Estimated by a model fitted to DFT

{"formula": "P4/nmm HfSiS(001) on P42/n Zr3Si(100)", "xc": "surrogate r2SCAN+rVV10", "work of separation [J/m²]": 1.81}
{"formula": "P-3m1 Sb2Te(0001) deposited on P6/mmm NdGa2(0001)", "xc": "surrogate r2SCAN+rVV10", "work of separation [J/m²]": 2.04}